Properties predicted by machine learning for known or invented materials (not first-principles results):

With ML-r2SCAN, we obtain for Zr5AgGa4 (space group P4/mmm) a predicted VBM–CBM gap of 0.00 eV.